Machine-learning estimates, not calculations

ML-predicted r²SCAN+rVV10 gives Fm-3m TaC(100) on P4/mmm SrNb4O6(001) a work of interfacial separation of 1.25 J m⁻².
ML-predicted r²SCAN+rVV10 gives a hexagonal Zr₅Al₃C(0001)/cubic NiAl(110) junction a work of interfacial separation of 3.2 J m⁻².
ML-predicted r²SCAN+rVV10 predicts that Fm-3m NaBr(110) on R-3c Al2O3(0001) has a work of interfacial separation of 1.01 J m⁻².
ML-predicted r²SCAN+rVV10 predicts that Pm-3m ZrIr3(111) on Pm-3m RuAl(100) has a work of interfacial separation of 4.98 J m⁻².